Provenance: each value below was estimated by a machine-learned model emulating the named method, and none was calculated or measured. Some random noise has been added.

Method: ML-predicted HSE06; property: pair binding energy (energy of the isolated neutral defects minus that of the neutral pair); structure: substitutional Hf and the Sr-on-Ge substitution side by side in germanium; value: about 2.43 eV.
Next is an interstitial W atom next to the Au_i defect in AlN, where ML-predicted HSE06 puts the complex binding energy (sum of the two neutral formation energies minus that of the neutral pair) at about 3.0 eV.
Using ML-predicted HSE06, we find that the pairwise binding energy for Sr on the Al sublattice and the Br_O substitutional defect on neighbouring sites in θ-Al2O3 (remark: all defects neutral) is 5.15 eV.
Note that the ML-predicted r2SCAN work of separation (relaxed separated slabs minus the joined interface, per unit area, with the impurity on its preferred side) for rock salt-type LiF(110) covered first with H at 3.8 atoms per nm² and then with Rh(111) (remark: not checked against measurements) is 0.2 J/m².
Turning to one N atom in an interstitial position at the interface that Si(001) forms with Bi (remark: an idealized interface), the ML-predicted r2SCAN bulk-to-interface segregation energy amounts to about -1.7 eV.
For the complex formed when an extra Zn atom between lattice sites joins a cluster of two Si substituted next to a vacancy in Ge, we find the ML-predicted HSE06 interstitial detachment energy (cost of moving the added interstitial far from the cluster, all species neutral) to be about 5.2 eV.
Applied to Sb at a site normally held by Ge at the interface of VSi2 on Ge(110) (remark: an idealized interface), ML-predicted r2SCAN gives the segregation energy as -1.3 eV.
[ML-predicted HSE06] The pair binding energy (energy of the isolated neutral defects minus that of the neutral pair) for the first-neighbour pair formed by the Ti adatom and one Nb atom adsorbed on the sheet in monolayer WS2 is 1.76 eV.
Here the attachment energy (one extra neutral interstitial joining a neutral cluster, positive if bound) for the N2V cluster in germanium after capturing interstitial H is given by ML-predicted HSE06 as 2.54 eV.
We consider an interface between ErAs and Si(001) containing Cu at an interstitial site (remark: an idealized interface), for which the ML-predicted r2SCAN interfacial dopant segregation energy is about -2.0 eV.
Here the complex binding energy (sum of the two neutral formation energies minus that of the neutral pair) for one Pt atom in place of a host Mo atom as a nearest neighbour of substitutional C on the S site in bulk 2H-MoS2 is given by ML-predicted HSE06 as 1.66 eV.
ML-predicted HSE06 | one O atom in an interstitial position bound to the vacancy-dopant cluster Zn3V in Si (Fd-3m) (remark: all defects neutral) | binding energy of the added interstitial | about 2.58 eV
Using ML-predicted HSE06, we find that the pairing energy (isolated neutral defects minus neutral pair, positive if bound) for the Br_O substitutional defect directly beside Ti substituting for In in bixbyite In2O3 is 0.2 eV.
ML-predicted HSE06 puts the pair binding energy (neutral charge states, negative if unbound) for interstitial F and an interstitial Pd atom in adjacent positions in the monoclinic HfO2 lattice at 3.15 eV.
Within the ML-predicted HSE06 approximation, the neutral complex binding energy for a single Cl atom replacing O and the Mo interstitial on neighbouring sites in wurtzite ZnO takes the value -0.60 eV.
